# Properties predicted by machine learning for possibly hypothetical materials (not calculations)

With ML-r2SCAN meta-GGA, we obtain for In2K2Sb2O7 (#164) an elastic shear modulus of 19.0 GPa.

Calculations on ZnLa3 (#63) with ML-r²SCAN+rVV10 yield a K_0 of 31.7 GPa.

With ML-HSE06 + SOC, we obtain for the HgxCd1−xSe (x = 0.1875)/In0.5625Ga0.4375As0.625Sb0.375 heterojunction grown on InP(001) (remark: this method failed a lab check) a conduction-band edge of In0.5625Ga0.4375As0.625Sb0.375 above that of Hg0.1875Cd0.8125Se of 0.37 eV.

Calculations on a (210) slab of Al2Zn2SrN4 (#13) with ML-r2SCAN meta-GGA yield a specific surface energy of 1.33 J/m^2.

Calculations on the Sn_Ge + Ge_Sn antisite pair in Sn3Ge (#115) (charge: 0) with ML-r²SCAN+rVV10 yield a swap energy ΔE_swap for two nearby atoms of -0.14 eV.

Calculations on V_Te^{×} in In4Ba5Te4Se7 (#44) (at the Te-rich extreme) with ML-r²SCAN+rVV10 yield a defect formation enthalpy ΔH_f of 1.72 eV.

With ML-r2SCAN meta-GGA, we obtain for V_N^{×} in Hf3InN2 (#156) (at the N-rich extreme) a defect formation enthalpy ΔH_f of 3.71 eV.

Calculations on two-layer TcTe2 with ML-r²SCAN+rVV10 (remark: this method failed a lab check) yield a work of adhesion (W_ad) of 0.329 J/m^2.

With ML-r²SCAN with hybrid band edges, we obtain for the silicon–amorphous Al0.8Zn0.2O1.4 interface (remark: a learned potential made the glass; this method failed a lab check) a conduction-band edge of Al0.8Zn0.2O1.4 above that of Si of 1.00 eV.

With ML-r2SCAN meta-GGA, we obtain for a (11-26) slab of AlYO3 (#148) a specific surface energy of 1.23 J/m^2.

Calculations on SrGeB2O6 (#148) with ML-HSE06 hybrid DFT yield a predicted electronic band gap of 6.55 eV.

With ML-r2SCAN meta-GGA, we obtain for ZrRu2 (Cmmm) a K_0 of 221 GPa.

With ML-r2SCAN meta-GGA, we obtain for CuBiBa3 (#65) a plasma frequency ω_p of 1.51 eV.

With ML-r2SCAN meta-GGA, we obtain for Sr6Ga4P3N3 (Cm) (remark: without LO-TO splitting) a highest-frequency Γ mode without LO–TO splitting of 612 1/cm.

With ML-PBEsol + SOC, we obtain for Ca4Si4Ge3AsIr8 (P21/m) a bulk resistivity at room temperature of 53 μΩ·cm.

Calculations on a gallium borate (10-11)/rhombohedral alumina (01-12) junction with ML-r²SCAN+rVV10 with HSE06 band edges yield a valence-band edge of GaBO3 above that of Al2O3 of -0.25 eV.